Estimated by a model fitted to DFT

Calculations on V2C (111) [Pbcn] on NaTlO2 (10-14) [R-3m] with surrogate r²SCAN+rVV10 (remark: this method failed a lab check: work of separation) yield an ideal work of separation of 3.31 J/m^2.

With surrogate r²SCAN+rVV10, we obtain for GdAlO3 (100) [Pnma] on K2Se (110) [Fm-3m] an ideal work of separation of 0.91 J/m^2.

With surrogate r²SCAN+rVV10, we obtain for NdHg (100) [Pm-3m] on TiSi2 (021) [Cmcm] an ideal work of separation of 2.76 J/m^2.

With surrogate r²SCAN+rVV10, we obtain for Hf3AlN (010) [Cmcm] on PdSb2 (110) [Pa-3] an ideal work of separation of 3.78 J/m^2.

Calculations on Ru7B3 (10-10) [P63mc] on CaHBr (001) [P4/nmm] with surrogate r²SCAN+rVV10 (remark: this method failed a lab check: work of separation) yield an ideal work of separation of 0.49 J/m^2.

With surrogate r²SCAN+rVV10, we obtain for Co2B (101) [I4/mcm] on Au (111) [Fm-3m] an ideal work of separation of 2.99 J/m^2.

Calculations on I4/mcm V5Si3(110) on R-3m Sb(01-15) with surrogate r²SCAN+rVV10 yield an ideal work of separation of 2.65 J/m^2.

Calculations on BeO (11-20) [P63mc] on BaSe3 (100) [P-421m] with surrogate r²SCAN+rVV10 yield an ideal work of separation of 0.31 J/m^2.

With surrogate r²SCAN+rVV10, we obtain for Pm-3m Ti3AlN(100) on I4/mmm MoSi2(001) an ideal work of separation of 3.18 J/m^2.

With surrogate r²SCAN+rVV10, we obtain for BaSnO3 (100) [Pm-3m] on RbH (110) [Fm-3m] an ideal work of separation of 1.67 J/m^2.

With surrogate r²SCAN+rVV10, we obtain for GaAs (111)B [F-43m] on Ag2BaGeS4 (100) [I-42m] an ideal work of separation of 0.62 J/m^2.

Calculations on Pd (111)/Hf-terminated HfB2 (0001) (aluminium diboride type) with surrogate r²SCAN+rVV10 (remark: this method has passed no lab check, and failed one on pairs that react) yield an ideal work of separation of 5.7 J/m^2.